Estimated by a model fitted to DFT

F on O's site next to Re on Hf's site in polar orthorhombic HfO2 was studied in ML-predicted HSE06, where its binding energy of the +1 complex equals 0.02 eV. A complex of Ga at a Zn site and a vacancy on the Ga site in InGaZnO4 in P2/m (an ordered alloy) was studied in surrogate HSE06 (remark: shallow levels aren't counted), where its ε(+1/-2) − E_V equals 1.33 eV. Within surrogate HSE06, W on Ga's site next to a vacancy of Ga in wurtzite GaN is found to have an equilibrium binding energy at mid-gap of 3.33 eV. Hf substituting for Si with a single O atom replacing Si as its nearest neighbour in alpha-quartz SiO2 in P3221 was studied in surrogate HSE06 (remark: shallow levels aren't counted), where its position of the +2/+1 level above the VBM equals 0.54 eV.